Estimates from a network trained on simulations for real and hypothetical materials:

Formula  Functional  Remark  Density [g/cm³]
a-Ni0.59Co0.17Nb0.12Ta0.12  ML-DFT-r2SCAN  a learned potential made the glass  10.46
non-crystalline Ta0.68Ti0.14Nb0.1Zr0.08Ox  ML-r2SCAN+rVV10  a learned potential made the glass  6.67